These calculated values have been blurred a little, so none is exact

Cu2O, H interstitial carrying total charge -1, cuprite
functional: approximate r2SCAN
remark: The lowest form's or the saddle's largest moves, in the smaller cell and then in HSE06, add up to over 0.8 Å, so HSE06's value is less sure
migration barrier (in all three dimensions): 0.36 eV

α-Al2O3, F(i) [+1]
functional: approximate r2SCAN
remark: At the highest saddle the closed shell isn't the lowest electronic state
migration enthalpy (within the (0 0 1) plane): 1.92 eV